fwiw the ML-estimated tensile modulus of Sc1.5Ca3.5Au4 is 60 GPa
Ba4InIrO8 (RT): ML-estimated Young's modulus E = 113 GPa
The ML-estimated Young's modulus of PRhV is of order 218 GPa.
Right, the ML-estimated Young's modulus of W0.29Co2.71 (P6_3/mmc, #194) is 210 GPa.